Estimates, from a fitted model

Columns: ML-estimated highest phonon frequency [cm⁻¹]; ML-estimated elastic modulus E [GPa]; ML-estimated linear thermal expansion coefficient [10⁻⁶/K]; ML-estimated formation enthalpy [eV/atom]; ML-estimated average volume per atom [Å³ per atom]
Bi$_4$Nd$_3$O$_{12}$Y: 637, 104, 10.7, -2.5, 16.1
CuO$_6$: 1217, 30.7, 25.4, -0.06, 13.2
BrHgI$_3$K$_2$: 188, 11.9, 36.3, -1.2, 41
Li2Tb2Ce3O10 (I4/mmm): 645, 154, 11.3, -3.5, 13.4
NaYbTe2: 147, 43.3, 21.6, -1.4, 31
ordered CrZrSe$_{2.5}$S$_{0.5}$: 326, 69, 11.2, -1.2, 21
V2IrSe5: 311, 69, 13.9, -0.68, 19.2
Br$_2$Gd$_6$Li$_6$O$_{11}$: 633, 121, 16.4, -3.1, 13.9
CsO$_8$Ta$_3$: 983, 150, 6.4, -3.0, 15.2
Rb2NiC2: 1856, 36.6, 22.2, 0.03, 25
F$_6$PtSr$_2$: 534, 68, 17.8, -3.2, 15.3
Ge$_2$O$_6$Zr (No. 12): 849, 279, 4.5, -2.6, 10.8
Cs$_3$Se$_4$V: 366, 15.6, 29.1, -1.2, 39
KO$_4$W: 1008, 45.1, 27.0, -2.2, 16.0
FeNiO$_2$: 520, 170, 9.8, -1.4, 10.0
TiS$_{1.8}$O$_{0.2}$: 474, 74, 16.7, -1.6, 18.6
CrO$_3$Zn: 715, 180, 8.1, -2.0, 10.3
Ge$_3$Li$_2$O$_9$Sn: 910, 120, 8.9, -2.1, 11.7
Cl$_9$Cs$_5$Sn: 281, 13.0, 38.7, -2.0, 36
KNaSe$_5$: 269, 22.3, 31.2, -0.59, 29
potassium magnesium trichloride: 332, 38.2, 29.1, -2.3, 24
scandium(III) molybdate: 988, 51, 8.7, -2.6, 17.2
La$_4$Na$_3$S$_9$Sb: 332, 61, 16.2, -1.9, 24
AlCe$_4$Ir: 250, 60, 13.5, -0.51, 27
SSbZn: 313, 65, 10.9, -0.46, 23
As$_2$NaSi$_2$: 489, 55, 15.5, -0.33, 23
CrK$_2$O$_5$Sr (No. 61): 931, 48.3, 22.5, -2.3, 16.6
AsCu$_2$HgS$_4$: 375, 69, 9.2, -0.26, 20
Au$_2$Se$_{3.8}$S$_{0.2}$O$_{11}$: 992, 35.3, 20.7, -0.65, 14.9
TiCuAs: 307, 155, 13.4, -0.60, 14.7
Al$_2$CdLi$_2$Sb$_2$Se$_8$: 396, 39.6, 13.0, -0.8, 25
Br$_4$O$_2$Si$_6$: 867, 34.8, 18.2, -0.9, 25